Machine-learning estimates, not calculations

a cubic KZnF3 (110)/cubic Ge (110) junction was studied in surrogate r2SCAN+rVV10, where its interfacial work of separation equals 0.9 J m-2. Within surrogate r2SCAN+rVV10, a cubic Nb3Pt (100)/rhombohedral CaCN2 (01-12) junction (remark: this method failed a lab check: work of separation) is found to have an interfacial work of separation of 1.3 J m-2. an antifluorite Rh2P (100)/hexagonal WN (10-10) junction was studied in surrogate r2SCAN+rVV10, where its interfacial work of separation equals 3.1 J m-2. Within surrogate r2SCAN+rVV10, a cubic ScAl3 (111)/fcc Pb (100) junction is found to have an interfacial work of separation of 1.3 J m-2. Within surrogate r2SCAN+rVV10, a cubic YZn (111)/hexagonal NbSi2 (0001) junction is found to have an interfacial work of separation of 3.2 J m-2. a tetragonal TaMoN (001)/tetragonal CuGaS2 (103) junction was studied in surrogate r2SCAN+rVV10 (remark: this method failed a lab check: work of separation), where its interfacial work of separation equals 1.4 J m-2. Within surrogate r2SCAN+rVV10, Pa-3 CuS2(100) on F-43m InP(110) (remark: this method failed a lab check: work of separation) is found to have an interfacial work of separation of 0.6 J m-2. Within surrogate r2SCAN+rVV10, a cubic BaSnO3 (100)/cubic SrS (100) junction is found to have an interfacial work of separation of 2.3 J m-2. Within surrogate r2SCAN+rVV10, a L21 Co2MnAl (100)/sulvanite-type Cu3VSe4 (100) junction (remark: this method failed a lab check: work of separation) is found to have an interfacial work of separation of 1.9 J m-2. Within surrogate r2SCAN+rVV10, a tetragonal W5Si3 (101)/cubic LiI (111) junction (remark: this method failed a lab check: work of separation) is found to have an interfacial work of separation of 0.8 J m-2. Within surrogate r2SCAN+rVV10, P4/mmm BaNb7O9(001) on Cmcm YGe(001) is found to have an interfacial work of separation of 1.5 J m-2. a hexagonal YB2 (10-11)/cubic CsCl (110) junction was studied in surrogate r2SCAN+rVV10 (remark: this method failed a lab check: work of separation), where its interfacial work of separation equals 0.5 J m-2.